Machine-learning estimates, not calculations

Ti₃AlC (100) [Pm3̄m] grown on PbZrO₃ (001) [Pbam] by ML-predicted r²SCAN+rVV10 (remark: this method failed a lab check: work of separation) → work of separation 3.41 J/m²
Im-3m Na(111) on R-3m As(0001) by ML-predicted r²SCAN+rVV10 → work of separation 0.65 J/m²
I4/mcm Ir3Si(110) on C2/m Nb6C5(110) by ML-predicted r²SCAN+rVV10 → work of separation 5.4 J/m²
Ni₂Si (100) [Pnma] grown on MgTe (101̄0) [P6₃mc] by ML-predicted r²SCAN+rVV10 (remark: this method failed a lab check: work of separation) → work of separation 1.25 J/m²